Estimates, from a fitted model

For each compound: ML-estimated lattice contribution to the thermal conductivity [W/(m K)]; ML-estimated enthalpy of formation from the elements [eV/atom]; ML-estimated room-temperature thermal conductivity [W/(cm K)]; ML-estimated highest phonon frequency [cm⁻¹]; ML-estimated melting temperature [kelvins]
SnGe5Bi12Se25: 0.51 -0.35 0.0069 199 920
RuGe0.5Sb2Te0.5: 2.00 -0.25 0.0223 254 1185
ErNi3Sn9 intermetallic: 1.80 -0.32 0.205 215 1076
cobalt nickel indium sulfide Co2.85Ni0.15In2S2 (R-3m): 2.95 -0.39 0.0234 397 1195
Nd3TiBi5 intermetallic: 1.55 -0.87 0.085 185 1485
RuPdV6 intermetallic: 24.7 -0.24 0.149 336 1852
chromium rubidium selenide CrRbSe2 (R3m): 2.43 -1.01 0.0173 256 1344
platinum rhodium arsenide Pt0.99Rh0.01As2: 19.0 -0.61 0.148 288 1613
GeBiTe3: 0.73 -0.18 0.0071 255 840
CdSe0.9S0.1: 5.0 -0.73 0.0392 258 1464
C2/m Sb8S3: 0.88 -0.15 0.0114 247 819
palladium thulium antimonide PdTmSb6: 1.11 -0.45 0.097 186 1057
ZnS3: 3.37 -0.45 0.0225 491 795
tantalum nickel cobalt antimonide Ta0.81Ni0.2Co0.8Sb: 2.50 -0.31 0.0248 302 1538
YbCu2Sn2 intermetallic: 2.43 -0.38 0.309 214 1129
ZrIrSc intermetallic: 5.5 -0.83 0.099 263 1900
BaCu2SiS4: 1.52 -1.12 0.0086 520 1330
rubidium indium phosphide Rb3InP2: 0.83 -0.50 0.0109 284 970
DySbPt: 2.97 -1.28 0.0316 160 2002
manganese zinc antimonide MnZn2Sb2 (P-3m1): 1.91 -0.17 0.067 204 942
chromium titanium selenide Cr2TiSe4: 2.61 -0.93 0.0141 297 1405
iron nickel telluride FeNiTe6: 2.16 -0.18 0.051 237 958
InSb0.06As0.94: 12.1 -0.28 0.110 221 1097
copper zinc phosphide Cu3ZnP7 (P2_1/m): 3.53 -0.22 0.0296 471 1105